Compound & Space group & Case & Functional & Remark & Result \\
\hline
monoclinic TmAcO3 (010) surface & C2/c & - & ML-r²SCAN & 4f levels left out & ionisation energy 4.5 eV \\
PbTiO3/LaYO3 heterojunction grown on LaAl0.25Sc0.75O3(001) & - & - & an ML model of a dielectric-dependent hybrid with spin–orbit coupling & this method failed a lab check & conduction-band edge of the second layer above that of the first layer 3.5 eV \\
hexagonal MgAgIn & P-6m2 & - & ML-PBEsol with spin–orbit coupling & - & bulk resistivity at room temperature 10 μΩ cm \\
PrAcMo2N6 & Pc & - & ML-r2SCANh & - & static dielectric constant κ 54 \\
monoclinic Rb2Na2OsO6 & C2/m & - & ML-r²SCAN & - & B_0 47 GPa \\
H29C19N7 & C2 & - & ML-HSEsol & - & static dielectric constant κ 3.6 \\
triclinic C30H37NO6 (01-1) surface & P1 & - & ML-r2SCAN+rVV10 & - & ionisation energy 5.1 eV \\
Fm-3m TiN(100) on R-3c TeO3(0001) & - & - & ML-r2SCAN+rVV10 with HSE06 band edges & this method failed a lab check & n-type SBH -0.1 eV \\
cubic AlAs(110)/tetragonal HgCdTe2(100) [zincblende (110)], fit 2 & - & - & ML-r2SCAN+rVV10 & this method failed a lab check & work of separation W_sep 0.5 J m-2 \\
GaP0.625Sb0.375/Cd0.3125Mg0.6875Se heterojunction grown on Si0.5Ge0.5(001) & - & - & ML-HSE06 with spin–orbit coupling & this method failed a lab check & valence-band edge of the first layer above that of the second layer 1.6 eV \\
Cu3Al4O8 & P-1 & - & ML-HSE & - & ε_inf 4.5 \\
rhombohedral Li3Ge3Sn (0001) surface & R3m & - & an ML model of the study of adsorption in HSE06+D4 (starting from r2SCAN+rVV10's structures) & - & HSE06-D4 E_ad of H -0.1 eV \\
trigonal Mg2H3Br & P-3m1 & - & ML-r²SCAN & - & static dielectric constant κ 11 \\
monoclinic Rb8Pb3SnCl16 & P2_1/m & - & ML-r2SCAN+rVV10 & - & shear modulus 8 GPa \\
Li12MnO7 & R-3m & Li migration by the interstitial mechanism, charge: 2, path: the easiest & ML-HSE06 on a learned potential's paths & - & barrier height for migration 0.7 eV \\
glassy Sc0.62Zr0.38O1.69 & - & - & ML-r2SCAN+rVV10 & a learned potential made the glass & energy of formation -3.7 eV atom⁻¹ \\